Neural-network predictions for known or invented materials (not simulated directly):

Ca4V3Fe6Co2O8 (P1, #1); ML-HSE06 hybrid DFT; estimated band gap 0.0 eV
Tl4Cd7Hg7Ge8S32 (Cmcm, #63); ML-GW (G0W0 from r2SCAN); estimated band gap 2.8 eV
CsKTm2Ge2P2Se12 (C2/m, #12); ML-HSE06 hybrid DFT (remark: 4f levels left out); estimated band gap 2.3 eV
RbAsCl6 (C2/c, #15); ML-HSE06 hybrid DFT; estimated band gap 2.6 eV
Y4InS3 (Cmmm); ML-HSE06 hybrid DFT; estimated band gap 0.0 eV
KBe2CrF8 (R-3, #148); ML-HSE06 hybrid DFT; estimated band gap 5.9 eV
Ag4W2Se9 (P-1, #2); ML-HSE06 hybrid DFT; estimated band gap 0.8 eV
TlSb4F13 (I-4); ML-HSE06 hybrid DFT; estimated band gap 5.9 eV
UMo2O8 (Pmmm, #47); ML-HSE06 hybrid DFT; estimated band gap 0.3 eV
Ba16Te4Se3O9 (C2/c, #15); ML-DD-RSH-CAM with spin-orbit coupling; estimated band gap 3.3 eV
barium dititanate (Pnma, #62); ML-HSE06 hybrid DFT; estimated band gap 4.6 eV
Ta3NbGe2O14 (P-1); ML-HSE06 hybrid DFT; estimated band gap 4.2 eV